{"compound": "Ho12MgSn4HgS28", "space_group": "P3", "method": "ML-r²SCAN", "remark": "4f levels left out", "estimated direct gap Eg,dir with spin-orbit coupling included [eV]": 2.00}
{"compound": "Ba2PtSeS", "space_group": "Imm2", "method": "ML-r²SCAN+rVV10", "estimated direct gap Eg,dir with spin-orbit coupling included [eV]": 0.80}
{"compound": "Cs6I5Br", "space_group": "P21/m", "method": "ML-r²SCAN+rVV10", "estimated direct gap Eg,dir with spin-orbit coupling included [eV]": 4.16}
{"compound": "Sr5Mg3Te8", "space_group": "R-3m", "method": "ML-r²SCAN+rVV10", "estimated direct gap Eg,dir with spin-orbit coupling included [eV]": 1.93}
{"compound": "K4PtP2S8", "space_group": "P-1", "method": "ML-r²SCAN+rVV10", "estimated direct gap Eg,dir with spin-orbit coupling included [eV]": 2.13}
{"compound": "Cd2Si2AtO12F", "space_group": "C2", "method": "ML-HSE", "estimated direct gap Eg,dir with spin-orbit coupling included [eV]": 3.05}
{"compound": "Na2PbHfSe4", "space_group": "C2/c", "method": "ML-HSE", "estimated direct gap Eg,dir with spin-orbit coupling included [eV]": 1.80}
{"compound": "K5I3Br2Cl5F5", "space_group": "C2/m", "method": "ML-HSE", "estimated direct gap Eg,dir with spin-orbit coupling included [eV]": 2.62}
{"compound": "Be4Te3Se", "space_group": "Pmm2", "method": "ML-r²SCAN+rVV10", "estimated direct gap Eg,dir with spin-orbit coupling included [eV]": 1.89}
{"compound": "C16H14Cu2I2S2", "space_group": "P-1", "method": "ML-HSE", "estimated direct gap Eg,dir with spin-orbit coupling included [eV]": 3.31}
{"compound": "TlSrIO6", "space_group": "P6322", "method": "ML-r²SCAN", "estimated direct gap Eg,dir with spin-orbit coupling included [eV]": 2.21}
{"compound": "Zr3Ni3Bi4", "space_group": "I-43d", "method": "ML-HSE", "estimated direct gap Eg,dir with spin-orbit coupling included [eV]": 0.73}